Machine-learning estimates, not calculations

ML-estimated HSE06 run on baddeleyite-type HfO2, nearest-neighbor pair of an extra, interstitial F atom and Nb replacing a Hf atom finished: energy gain upon Nb_Hf(+1) + F_i(-1) → Nb_Hf–F_i(0) = 0.35 eV
ML-estimated HSE06 run on 4H-SiC, Sr on the C sublattice directly beside an extra C atom between lattice sites finished: energy released by the reaction Sr_C(+1) + C_i(+1) → Sr_C–C_i(+2) = 2.75 eV